Neural-network predictions for materials that may not exist.

Calculations on Nb(Ag) in Ag3NbSe2S2 (Cmm2) (growth conditions giving the lowest defect formation energy) with ML-r²SCAN+rVV10 with HSE06 band edges (remark: further charges may be stable) yield a formation energy with the Fermi level at midgap of 2.93 eV.